| Compound | Space group | Method | Work function Φ [eV] |
|---|---|---|---|
| Ni<sub>2</sub>PtB(010) surface | Cmcm, no. 63 | ML-PBEsol | 5.28 |
| Zr<sub>2</sub>Ge<sub>3</sub>Mo<sub>2</sub>O<sub>6</sub>(100) surface | I-4m2, no. 119 | ML-r2SCAN | 4.04 |